Estimates from a network trained on simulations for materials that may not exist (not simulated directly)

We ran ML-r2SCAN on Li17PTa18O36 (No. 164) and found that its Young modulus is 263 GPa.